Estimated by a model fitted to DFT

a cubic TaN(100)/orthorhombic YSi(010) stack was studied in ML-predicted r2SCAN+rVV10, where its work of separation equals 1.73 J/m².
a cubic TiN(100)/orthorhombic Na$_3$AgO$_2$(110) stack was studied in ML-predicted r2SCAN+rVV10 (remark: this method failed a lab check: work of separation), where its work of separation equals 1.29 J/m².
Within ML-predicted r2SCAN+rVV10, a fcc Pd(110)/tetragonal CdSiAs$_2$(110) stack (remark: this method failed a lab check: work of separation) is found to have a work of separation of 2.79 J/m².
a trigonal ZrTe$_2$(0001)/orthorhombic PtSi(100) stack was studied in ML-predicted r2SCAN+rVV10, where its work of separation equals 0.69 J/m².
Within ML-predicted r2SCAN+rVV10, a rhombohedral Bi$_2$Te$_3$(0001)/rhombohedral InF$_3$(01$\bar{1}$2) stack is found to have a work of separation of 0.27 J/m².
Within ML-predicted r2SCAN+rVV10, a TiO$_2$(101) [P4$_2$/mnm]/orthorhombic SiS$_2$(100) stack is found to have a work of separation of 0.22 J/m².
a cubic Li$_2$Te(110)/tetragonal SnO$_2$(100) stack was studied in ML-predicted r2SCAN+rVV10, where its work of separation equals 1.24 J/m².
Within ML-predicted r2SCAN+rVV10, a η′-Cu$_6$Sn$_5$(001)/fcc Rh(110) stack is found to have a work of separation of 3.83 J/m².
Within ML-predicted r2SCAN+rVV10, Ir(111) on TiSi2(111) (C49 structure) (remark: this method has passed no lab check, and failed one on pairs that react) is found to have a work of separation of 4.2 J/m².
Within ML-predicted r2SCAN+rVV10, a bcc Li(100)/tetragonal TaMoN(001) stack is found to have a work of separation of 1.5 J/m².
Within ML-predicted r2SCAN+rVV10, P6/mmm YCu5(10-10) on C2/c BiVO4(010) (remark: this method failed a lab check: work of separation) is found to have a work of separation of 2.1 J/m².
Within ML-predicted r2SCAN+rVV10, Fm-3m Pd(111) on P213 RhSi(111) is found to have a work of separation of 3.78 J/m².
Within ML-predicted r2SCAN+rVV10, a cubic ZnSe(110)/half-Heusler LiAlSi(100) stack is found to have a work of separation of 1.07 J/m².
a tetragonal TaO$_2$(110)/cubic YSe(100) stack was studied in ML-predicted r2SCAN+rVV10, where its work of separation equals 1.41 J/m².
Within ML-predicted r2SCAN+rVV10, a L12 NbRh$_3$(100)/orthorhombic Rb$_2$S$_3$(010) stack (remark: this method failed a lab check: work of separation) is found to have a work of separation of 2.81 J/m².
a cubic SrPd$_2$(110)/cubic ZnAl$_2$O$_4$(110) stack was studied in ML-predicted r2SCAN+rVV10 (remark: this method failed a lab check: work of separation), where its work of separation equals 1.88 J/m².
an orthorhombic Ru$_5$Si$_3$(010)/AuCu3-type TmIn$_3$(111) stack was studied in ML-predicted r2SCAN+rVV10, where its work of separation equals 2.83 J/m².
Within ML-predicted r2SCAN+rVV10, P63/mmc Co(10-11) on R-3m RbLuO2(0001) (remark: this method failed a lab check: work of separation) is found to have a work of separation of 0.59 J/m².
6H SiC(10-10) on P-3m1 HfS2(0001) was studied in ML-predicted r2SCAN+rVV10, where its work of separation equals 0.64 J/m².
Within ML-predicted r2SCAN+rVV10, a fcc Cu(100)/γ′-Cu$_3$Al(001) stack is found to have a work of separation of 3.27 J/m².
Within ML-predicted r2SCAN+rVV10, an orthorhombic Bi$_2$S$_3$(100)/rhombohedral CsICl$_2$(01$\bar{1}$2) stack is found to have a work of separation of 0.21 J/m².
a pyrite-type RuTe$_2$(110)/cubic PbSe(110) stack was studied in ML-predicted r2SCAN+rVV10, where its work of separation equals 0.79 J/m².
Within ML-predicted r2SCAN+rVV10, a tetragonal ZnF$_2$(101)/perovskite CaSnO$_3$(010) stack is found to have a work of separation of 0.99 J/m².
an orthorhombic MgTi$_2$O$_5$(001)/orthorhombic RuP$_2$(010) stack was studied in ML-predicted r2SCAN+rVV10, where its work of separation equals 0.86 J/m².